Calculated results with some random noise added

At the approximate hybrid DFT (HSE06) level, the C_O–F_O complex in monoclinic zirconia [#14] shows a (5+/-) charge transition level above the VBM of 2.84 eV.
According to approximate hybrid DFT (HSE06), Al on B's site next to Al on B's site in h-BN [P63/mmc] (remark: Al_B–Al_B(0) has rearranged away from the named sites; Al_B–Al_B(-1) has rearranged away from the named sites) has a (0/-) charge transition level above the VBM of 3.92 eV.
At the approximate hybrid DFT (HSE06) level, the Sr_Hf–Ta_Hf complex in baddeleyite-type hafnium oxide shows a (2-/3-) charge transition level above the VBM of 5.52 eV.
At the approximate hybrid DFT (HSE06) level, Mg_Sn in rutile tin dioxide [#136] (remark: the host may rearrange around Mg_Sn(+1)) shows a (+/0) charge transition level above the VBM of 0.1 eV.